Estimates, from a fitted model

For each compound: ML-estimated forbidden gap [eV]; ML-estimated Debye temperature Θ_D [K]
Mg1.92Ni0.08Si = 0.75 545
Tl2FeAg2S4 = 1.2 161
Sr0.12Ca1.88TiO4 [I4/mmm] = 3.7 611
Ba1.6308Sr0.1812H2.618Br = 3.1 230
Te2Os0.9Ir0.1 = 0.21 264
PI0.9Br2.1 = 3.0 108
Ce0.97Gd0.03O2 = 3.2 450
Br4Cl9Er3Pb = 3.9 145
Si3SnTe4 = 0.9 194
Ba2Mn0.95Cl0.05Ag1.86S2O2 = 1.5 233
Co2K2O7RbV = 1.6 306
BrCs7SSe5 = 2.3 120
LiO8ScW2 = 4.2 387
In5RbTe12Zn4 = 1.5 166
Ba2.85Sr0.15Sb2S7 = 2.2 210
HoSe2Tl = 1.5 182
Cl3ILa4O4 = 5.2 271
K2Cd3O4 [P2/c] = 2.4 274
Cs3Er3P4S16 = 3.1 198
Ag0.4Rb0.6Cl [Fm-3m] = 4.2 164
Cu2O2Pb2S2Zn = 1.5 241
Ti1.61Hf0.25AgS4 = 0.66 267
Eu4O4Se4Zr = 1.1 260
Au2Ba5O8 [I4/mmm] = 2.3 266
O3SiYb = 2.5 453
BrIIn = 2.7 107
MoSe1.5S0.5 [P63/mmc] = 1.6 269
BaTb2MnS5 = 1.9 264
H9Li2Re = 5.0 367
Al0.2Ga0.8Sb = 0.9 275
BGeInSe = 1.3 302
Bi0.04Te0.06Pb0.833Sn0.147Se0.98 = 0.19 173